Fr2KCuF6 in I4/mmm
functional: ML-r2SCAN+U
spontaneous magnetization: 0.005 T

cubic F6 Fr2 Rb1 V1 in Fm3̄m, no. 225
functional: ML-r2SCAN+U
estimated smallest valence-to-conduction band separation at the same k-point: 2.01 eV

tetragonal F9 Ge1 K3 Li2 in I4₁/a, no. 88
functional: ML-r2SCAN
electron density-of-states effective mass: 0.75 m₀

triclinic La8 Mo7 O24 in P1̄, no. 2
functional: ML-r2SCAN+U
energy offset ΔE to the next same-spin valence band: 0.022 eV